Surrogate-model predictions

Within ML-r²SCAN+rVV10, P2₁/m Pt₆Si₅(001) grown on P6₃/mmc CaIn₂P₂(0001) (remark: this method failed a lab check: work of separation) is found to have a work of separation (WoS) of 2.4 J m-2.
Fd3̄m ZrW₂(110) grown on C2/c Cu₆Sn₅(001) was studied in ML-r²SCAN+rVV10, where its work of separation (WoS) equals 3.8 J m-2.
Cmcm Pd₃S(001) grown on R3̄m Bi₂Te₂S(0001) was studied in ML-r²SCAN+rVV10 (remark: this method failed a lab check: work of separation), where its work of separation (WoS) equals 1.3 J m-2.
Pbam Ca₂SnO₄(010) grown on P3₁21 GeO₂(101̄0) was studied in ML-r²SCAN+rVV10, where its work of separation (WoS) equals 2.6 J m-2.
Within ML-r²SCAN+rVV10, Cmcm CaAg(001) on Fm-3m Au(111) is found to have a work of separation (WoS) of 2.4 J m-2.
Fm-3m Co(100) on I4/mmm Sr4P2O(001) was studied in ML-r²SCAN+rVV10 (remark: this method failed a lab check: work of separation), where its work of separation (WoS) equals 1.5 J m-2.
Within ML-r²SCAN+rVV10, Fm-3m RbF(100) on Fm-3m Li2S(110) is found to have a work of separation (WoS) of 0.5 J m-2.
Within ML-r²SCAN+rVV10, RuB₂(110) (ruthenium diboride structure) with a Ba(110) overlayer (remark: this method has passed no lab check, and failed one on pairs that react) is found to have an interfacial cleavage energy of 2 J m-2.
P4/mmm PdHg(110) grown on Pnma CsPbBr₃(010) was studied in ML-r²SCAN+rVV10 (remark: this method failed a lab check: work of separation), where its work of separation (WoS) equals 0.6 J m-2.
Within ML-r²SCAN+rVV10, P6₃/mmc Ti(0001) grown on Pm3̄m LaPd₃(111) is found to have a work of separation (WoS) of 3.7 J m-2.
P6₃/mmc Nb₂GaC(0001) grown on Pm3̄m NiAl(110) was studied in ML-r²SCAN+rVV10, where its work of separation (WoS) equals 4.3 J m-2.
Cmcm ScGe(111) grown on I4₁/amd HfSiO₄(101) was studied in ML-r²SCAN+rVV10 (remark: this method failed a lab check: work of separation), where its work of separation (WoS) equals 1.7 J m-2.